niobium(V) oxide (C2/c) by ML-r²SCAN with spin–orbit coupling => conduction band spin splitting parameter αc 0.0000 eV Å